Rough figures, taken from calculations and perturbed at random

crystal  space group  system  method  complex binding energy (isolated defects minus complex) for E_F at the CBM [eV]
hafnium dioxide  Pca21, #29  (La_Hf–Mg_Hf) defect complex  approximate HSE06  -0.05